Within an ML model of a dielectric-dependent hybrid + spin-orbit coupling, the silver niobate/lead titanate heterojunction on a (001) LSAT substrate (remark: this method failed a lab check) is found to have an electron barrier from the first layer into the second of 0.5 eV. Within ML-r2SCAN+rVV10, Zr2O3Cl2 (space group Cmmm) is found to have a shear modulus of 33 GPa.